Output of a DFT surrogate for known or invented materials:

ML-r2SCAN gives a neutral vacant As site (Va_{As}) in Hf₃AsP₂ (P6₃/mmc, #194) (As-rich) an E_form of 3.6 eV. ML-r2SCAN+rVV10 gives a neutral Zr vacancy in CaBi2ZrS6 (C2/c) (Zr-rich) an E_form of 7.8 eV. ML-r2SCAN gives a neutral vacant Al site (Va_{Al}) in Co₅Au₂Al₆ (P4/mmm, #123) (Al-rich) an E_form of 2.1 eV. ML-r2SCAN predicts that a neutral vacant S site (Va_{S}) in RuS (P2₁3, #198) (S-rich) has an E_form of 3.5 eV. ML-r2SCAN gives a neutral vacant N site (Va_{N}) in BeTi₅N₈ (I4̄, #82) (N-rich) an E_form of -0.8 eV. ML-r2SCAN+rVV10 predicts that a neutral vacant As site (Va_{As}) in AlGaAs₂ (I4̄2d, #122) (As-rich) has an E_form of 4.2 eV. ML-r2SCAN+rVV10 gives a neutral vacant S site (Va_{S}) in RaAg₂GeS₄ (I4̄2m, #121) (S-rich) an E_form of 2.0 eV. ML-r2SCAN predicts that a neutral vacant O site (Va_{O}) in Ba₁₈AsP₇O₁₀ (Ima2, #46) (O-rich) has an E_form of 5.7 eV. ML-r2SCAN+rVV10 predicts that a neutral Si vacancy in SiAsS3 (C2/m) (Si-rich) has an E_form of 2.6 eV. ML-r2SCAN+U predicts that a neutral vacant O site (Va_{O}) in Y₂ZnW₂O₈ (P1̄, #2) (O-rich) has an E_form of 5.3 eV. ML-r2SCAN+rVV10 predicts that a neutral vacant Se site (Va_{Se}) in Cs₃BiSe₃ (P2₁3, #198) (Se-rich) has an E_form of 2.3 eV. ML-r2SCAN gives a neutral vacant Dy site (Va_{Dy}) in Dy₂NpS₃ (I4/mmm, #139) (Dy-rich) an E_form of 1.5 eV. ML-r2SCAN+U gives a neutral vacant O site (Va_{O}) in Ba₂CoRuO₆ (I4/mmm, #139) (O-rich) an E_form of 2.4 eV. ML-r2SCAN+rVV10 predicts that a neutral vacant Se site (Va_{Se}) in Al₂SiSe (I4₁/amd, #141) (Se-rich) has an E_form of 3.8 eV. ML-r2SCAN gives a neutral vacant Te site (Va_{Te}) in LaCuTe₂ (P2₁/c, #14) (Te-rich) an E_form of 3.0 eV. ML-r2SCAN predicts that a neutral vacant Pt site (Va_{Pt}) in Sc₂Pt (I4/mcm, #140) (Pt-rich) has an E_form of 3.6 eV.